Approximate values: calculated results with some random noise added.

Checked the approximate PBE0 transition level above valence band (0/-1) for an Y$_\text{Hf}$-Zr$_\text{Hf}$ pair in baddeleyite-type hafnium(IV) oxide and got about 0.74 eV.
Within approximate HSE06 hybrid DFT, the binding energy (positive if they attract) (between neutral defects) for B on Ge's site next to Sn on Ge's site in diamond-cubic Ge (Fd-3m) comes to about -0.09 eV.
We report the approximate HSE06 hybrid DFT segregation energy (from the interior of Al0.25Ga0.75N) for substitutional Te on the N site at the Al$_{0.25}$Ga$_{0.75}$N/GaN(0001) interface (2.85 × 10¹⁴ atoms per square centimeter) as -0.28 eV.
The predicted binding energy (positive if they attract) (between neutral defects) for a Fe$_\text{Ga}$-Zn$_\text{Ga}$ pair in monoclinic gallium sesquioxide, using approximate HSE06 hybrid DFT, is about 0.8 eV.
Note that the approximate r2SCAN+rVV10 with HSE06 band edges electron barrier from the lower sheet into the upper for PtS$_2$/MoS$_2$ bilayer is -0.3 eV.
For the phosphorus impurity occupying silicon site 4 in plane 5, surrounded by 4 Si, at an amorphous Ti$_{0.50}$Si$_{0.50}$ contact on silicon (sample 14), the approximate HSE06 (VASP, unrelaxed) shift of the electron barrier is -0.84 eV.
If you need the electron barrier from the first layer into the second for Ge/AlGaAs (Al fraction 0.3125), (110) orientation, at the in-plane lattice constant of GaAs (remark: this method failed a lab check: barrier for electrons), approximate HSE06 + SOC gives about 0.6 eV.
Approximate r2SCAN meta-GGA predicts the migration barrier (within the (0 0 1) plane) for migration of the Ti interstitial in bulk 2H-tungsten(IV) selenide (P6$_3$/mmc, q=+2, unpaired electrons: 2) (remark: r2SCAN's barrier changed by -0.13 eV from the smaller supercell to the larger, so it may not be converged in the cell's size) to be 0.90 eV.
The approximate HSE06 hybrid DFT binding energy (positive if they attract) (between neutral defects) for a La$_\text{Ca}$-H$_\text{i}$ pair in cubic calcium difluoride is about 3.9 eV.
The approximate r2SCAN meta-GGA prediction for the lowest energy found relative to the nearest pair (charge 0, 3.96 Å apart) of a N$_\text{S}$-Re$_\text{W}$ pair in 2H-tungsten(IV) sulfide (P6$_3$/mmc) is -0.04 eV.
The segregation energy (from the interior of Ge) obtained with approximate HSE06 hybrid DFT for interstitial Na at the GaAs/Ge(110) interface (1.46 × 10¹⁴ atoms per square centimeter) is -0.06 eV.
